Machine-learning estimates, not calculations

| Compound | Functional | Remark | Work of separation (WoS) [J/m^2] |
|---|---|---|---|
| HfSi (110)/cubic ZnS (110) | surrogate r2SCAN+rVV10 | this method failed a lab check: work of separation | 1.35 |
| MnPd (110)/Ta (100) | surrogate r2SCAN+rVV10 | - | 3.78 |